Estimated by a model fitted to DFT

Task: estimate the ML-predicted r2SCAN+rVV10 result for P42/mnm RuO2(100) on Pnma Sn2S3(101) (remark: this method failed a lab check: work of separation).
Answer: ideal work of separation 0.45 J/m2